Machine-learning estimates for known or invented materials

With ML-DFT-r2SCAN, we obtain for one nitrogen and one titanium atom with their lattice sites swapped in N7Ti6 (P-3m1, No. 164) (charge: 0) an E_f (close antisite pair) of 8.36 eV.
With ML-r2SCAN on a learned potential's paths, we obtain for Zn migration by the interstitial mechanism in TmNiZn4 (Cmcm) (path: the easiest) a migration energy ΔEm of 0.12 eV.
Calculations on Sr16Li8Sb8Te7Se (P63/mmc) with ML-r2SCAN+rVV10 yield a hole effective mass mh* of 0.52 mₑ.
With ML-DFT-r2SCAN, we obtain for LiO6TaTe (Cmcm, No. 63) an E_f of -2.08 eV atom⁻¹.
Calculations on Zr0.35Zn0.33Ti0.32O1.67 glass with ML-r2SCAN+rVV10 (remark: a learned potential made the glass) yield a mass density of 5.02 g/cm^3.
Calculations on the C18H16(001) surface (C2/c, No. 15) with ML-DFT-r2SCAN yield an ionization energy of 4.89 eV.
With ML-r2SCAN+rVV10, we obtain for 1L ZrS2/Nb(110) an unrelaxed separation energy per unit area of 2.94 J m⁻².
Calculations on Si0.73Zr0.11Ca0.1Al0.06OxNy glass (N/(N+O) = 0.29) with ML-r2SCAN+rVV10 (remark: a learned potential made the glass) yield an E_form of -2.49 eV atom⁻¹.
With ML-DFT-r2SCAN, we obtain for Cs2WO2F4 (P-1) an estimated bandgap of 4.60 eV.
Calculations on the O vacancy in CdGe2O5 (P-1, No. 2) with ML-DFT-HSE06 (remark: further charges may be stable) yield a charge-state transition level (−/0) referenced to the VBM of 3.69 eV.
With ML-DFT-r2SCAN, we obtain for Ga2LaPd4Sr2 (C2/m, No. 12) a shear modulus of elasticity of 20.5 GPa.
Calculations on the C8N12Na15(10-10) surface (P-6m2, No. 187) with ML-DFT-r2SCAN yield a specific surface energy of 0.33 J m⁻².
Calculations on 1L h-BN/Pd(110) with ML-r2SCAN+rVV10 with HSE06 band edges (remark: this method failed a lab check) yield an electron barrier height of 2.69 eV.
Calculations on Pd on the Cu site in Cu3KTe2 (C2/m, No. 12) with ML-DFT-HSE06 (remark: further charges may be stable) yield a charge-state transition level (0/+) referenced to the VBM of 0.06 eV.
With ML-DFT-r2SCAN, we obtain for the As2BaMn2Sb4(101) surface (P4/mnc, No. 128) a specific surface energy of 0.46 J m⁻².
Calculations on the ZnxCd1−xSe (x = 0.1875)/InxAl1−xP (x = 0.75) heterojunction, coherently strained to (001)-oriented InAs with ML-HSE06 with spin–orbit coupling (remark: this method failed a lab check) yield a conduction band step from Zn0.1875Cd0.8125Se to In0.75Al0.25P of 0.43 eV.